* TiB(001) covered by tetragonal PbTiO3(100): ML-r2SCAN+rVV10 (remark: this method failed a lab check) work of separation 3.23 J/m²
* YPt3(111) covered by LaMg3(111): ML-r2SCAN+rVV10 (remark: this method failed a lab check) work of separation 3.09 J/m²
* I4/mcm Ni2B(101) on P-3m1 La2O3(01-11): ML-r2SCAN+rVV10 (remark: this method failed a lab check) work of separation 1.60 J/m²
* MoO3(100) covered by Nb2GaC(0001): ML-r2SCAN+rVV10 (remark: this method failed a lab check) work of separation 3.57 J/m²